Surrogate-model predictions:

ML-r²SCAN run on Hf₂BiP in P6₃/mmc finished: mean interband ε2 from 800 to 2500 nm = 34.9
ML-r²SCAN run on LaSc(BO₃)₂ in R3̄ finished: distance to the next conduction band = 0.06 eV
ML-r²SCAN run on Ca₂YZn₅ in Pc finished: highest plasma frequency = 4.04 eV
ML-r²SCAN run on Ti5Ru7Ga3 in R3m finished: Young's modulus = 279 GPa
ML-r²SCAN run on Rb₂Cr₄Sb₄Pd₂Au₁₅ in Pnma finished: Poisson ratio = 0.351
ML-HSE06 run on C₁₆H₁₄O₂ in P2₁3 finished: estimated least direct gap = 4.58 eV
ML-r²SCAN run on ZrSn in Pnma finished: interband ε2 (5 eV) = 12.1
ML-HSE06 run on ZnGe₂ in P4₃2₁2, (001) face, from the bulk band edges finished: electron affinity = 3.85 eV
ML-r²SCAN run on LiInNb₃Cl₉ in P1̄ finished: estimated gap slope with log volume = 0.61 eV
ML-r²SCAN run on La₂ZnNi₃Mo₂Ir in I4̄m2 finished: largest spin moment within a sphere = 0.38 μB
ML-PBEsol run on La₃Cr₂C₆ in I4/mmm finished: size of the spin polarisation at Fermi level = 0.7 %
ML-r2SCAN with HSE06's shift run on amorphous Al52Hf21Si16Y11 oxide (remark: a learned potential made the glass; this method failed a lab check) finished: refractive index at 633 nm = 1.778